# ML estimates for real and hypothetical materials (not first-principles results)

- B8As7P (F-43m): ML-r2SCAN+rVV10 (remark: without LO-TO splitting) highest-frequency Γ mode without LO–TO splitting 755 1/cm
- Ag2HgSiSe4 (P1), (10-1) surface: ML-r2SCAN ionization potential (IP) 5.54 eV
- Be<sub>2</sub>GeSe<sub>4</sub> (Fddd, No. 70), Pt<sub>Ge</sub>: ML-HSE06 (remark: further charges may be stable) acceptor level (1-/0) above E<sub>v</sub> 1.24 eV
- indium(101) [I4/mmm]/lanthanum yttrium oxide (100) [Pnma] stack: ML-r2SCAN+rVV10 with HSE06 band edges (remark: this method failed a lab check) E<sub>c</sub> − E<sub>F</sub> at the interface 2.70 eV